Si (111)/ZrBi interface, with Sb segregation | ML-r²SCAN with HSE06 band edges (remark: this method failed a lab check) | Ec − EF at the interface 0.21 eV
MgSiSb2 (Pna21), V_Si defect, at the defect's most favorable μ limit | ML-r²SCAN with HSE06 band edges (remark: further charges may be stable) | defect formation enthalpy with the Fermi energy at midgap 1.69 eV
Os2Te3Po (P21), (001) surface | ML-DFT (r2SCAN) | valence band maximum below the vacuum level 4.74 eV
Zr3CoNi (C2/m) | ML-DFT (r2SCAN) | bulk modulus K 124 GPa
GaAs0.1875Sb0.8125–InP heterointerface on GaSb(001) | ML-HSE06 + SOC (remark: this method failed a lab check) | CBO (InP − GaAs0.1875Sb0.8125) -0.18 eV
interface between a-Ta0.6Ni0.4O1.9 and GaN | ML-r²SCAN with hybrid band edges (remark: a learned potential made the glass; this method failed a lab check) | conduction band discontinuity (Ta0.6Ni0.4O1.9 relative to GaN) 1.46 eV
La3CuGeS7 (P63), F_S defect | ML-r²SCAN with HSE06 band edges (remark: further charges may be stable) | ε(-/0) − Ev 1.65 eV
Al(001) on TiN(001) (rock salt structure) | ML-r²SCAN+rVV10 (remark: this method failed a lab check) | interfacial cleavage energy 1.39 J/m²
Y3Sc2Al3 (Immm) | ML-DFT (r2SCAN) | E_f -0.33 eV atom⁻¹
ZrAu2(100) slab (Fd-3m) | ML-DFT (r2SCAN) | E_vac − EF 4.23 eV
CoAl3 (P63/mmc), pair of Al_Co and Co_Al antisite defects, charge: 0 | ML-DFT (r2SCAN) | E_f (close antisite pair) 1.94 eV
K2CuZrSe4(110) slab (I-4) | ML-DFT (r2SCAN) | surface energy 0.21 J/m²
Na2Ra3Sb2Cd2Zr2O7 (I4/mmm) | ML-DFT (r2SCAN) | E_f -2.34 eV atom⁻¹
ScI3 (P21/m) | ML-r²SCAN+rVV10 | shear modulus 9.1 GPa
(AsCl4)(AsF6) (P4/n) | ML-r²SCAN+rVV10 | E_f -1.69 eV atom⁻¹
Ti3CoC4 (Cmmm) | ML-DFT (r2SCAN) | shear modulus 182 GPa